A fitted model's guesses for real and hypothetical materials (not calculations):

## K$_2$LaTcO$_6$ in #2
ML-r2SCAN shifted to the HSE06 gap results
onset of direct absorption at 1 per μm: 2.74 eV

## RbGaI$_3$Cl in #1
ML-r2SCAN shifted to the HSE06 gap with spin–orbit coupling results
onset of direct absorption at 1 per μm: 3.86 eV

## AcCuSnTeS$_2$ in #2
ML-r2SCAN+rVV10 shifted to the HSE06 gap results
onset of direct absorption at 1 per μm: 1.88 eV

## BaMg$_2$Ga$_2$N$_4$ in #14
ML-r2SCAN+rVV10 shifted to the HSE06 gap results
onset of direct absorption at 1 per μm: 3.24 eV

## C$_8$H$_8$Ca$_2$N$_4$O$_5$S in #2
ML-r2SCAN+rVV10 shifted to the HSE06 gap results
onset of direct absorption at 1 per μm: 4.29 eV

## BaCr$_2$F$_{10}$ in #5
ML-r2SCAN+U shifted to the HSE06 gap results
onset of direct absorption at 1 per μm: 3.40 eV

## BaTl2RuF8 in P2/m
ML-r2SCAN shifted to the HSE06 gap results
onset of direct absorption at 1 per μm: 2.34 eV

## CaB$_2$S$_3$O$_{13}$ in #62
ML-r2SCAN shifted to the HSE06 gap results
onset of direct absorption at 1 per μm: 9.19 eV

## Si14H20CoN2F14 in P-1
ML-r2SCAN+U+rVV10 shifted to the HSE06 gap results
onset of direct absorption at 1 per μm: 4.04 eV

## SeS in #19
ML-r2SCAN+rVV10 shifted to the HSE06 gap results
onset of direct absorption at 1 per μm: 2.34 eV

## AgBi$_2$InS$_5$ in #36
ML-r2SCAN shifted to the HSE06 gap with spin–orbit coupling results
onset of direct absorption at 1 per μm: 1.70 eV

## Rb2BaSnTe4 in I-42m
ML-r2SCAN+rVV10 shifted to the HSE06 gap results
onset of direct absorption at 1 per μm: 2.25 eV

## ScTeCl in #12
ML-r2SCAN+rVV10 shifted to the HSE06 gap results
onset of direct absorption at 1 per μm: 1.88 eV

## Ba5Au6C2O18 in P1
ML-r2SCAN shifted to the HSE06 gap results
onset of direct absorption at 1 per μm: 3.11 eV

## C$_{15}$H$_{13}$Cl$_2$MgN$_3$ in #2
ML-r2SCAN+rVV10 shifted to the HSE06 gap results
onset of direct absorption at 1 per μm: 3.65 eV

## SrCu(SeO$_3$)$_2$ in #15
ML-r2SCAN shifted to the HSE06 gap results
onset of direct absorption at 1 per μm: 3.96 eV

## TeZrBr$_6$ in #163
ML-r2SCAN+U+rVV10 shifted to the HSE06 gap results
onset of direct absorption at 1 per μm: 2.86 eV

## Bi$_2$O(SeO$_4$)$_2$ in #2
ML-r2SCAN shifted to the HSE06 gap results
onset of direct absorption at 1 per μm: 4.76 eV

## Rb$_2$Rh$_2$GeO$_6$ in #12
ML-r2SCAN shifted to the HSE06 gap results
onset of direct absorption at 1 per μm: 3.95 eV

## BaAg8S5 in P21/m
ML-r2SCAN shifted to the HSE06 gap results
onset of direct absorption at 1 per μm: 1.32 eV

## CaPt(PO$_4$)$_2$ in #12
ML-r2SCAN shifted to the HSE06 gap results
onset of direct absorption at 1 per μm: 3.95 eV

## trigonal BrInThCl6 in P-31c, no. 163
ML-r2SCAN+rVV10 shifted to the HSE06 gap results
onset of direct absorption at 1 per μm: 4.89 eV

## triclinic potassium sodium bismuth fluoride (K2NaBiF6) in P-1, no. 2
ML-r2SCAN+U shifted to the HSE06 gap results
onset of direct absorption at 1 per μm: 6.39 eV

## BaCo$_2$V$_2$O$_8$ in #110
ML-r2SCAN+U shifted to the HSE06 gap results
onset of direct absorption at 1 per μm: 3.86 eV